Surrogate-model predictions

According to surrogate r2SCAN+rVV10, Al₃Sc(111) deposited on diamond-type C(111) (remark: this method failed its lab check) has a work of separation of 1.2 J/m².